Q: What does ML-r2SCAN meta-GGA give for a-Si₀.₈₃La₀.₁₃Ti₀.₀₄O₁.₅₅₅N₀.₂₅₃ (remark: a learned potential made the glass)?
A: The formation energy per atom (ΔE_f) is -2.73 eV per atom.

Q: What does ML-r2SCAN meta-GGA give for LaPaNi₂Ge₂ (P3̄m1)?
A: The bulk elastic modulus is 112 GPa.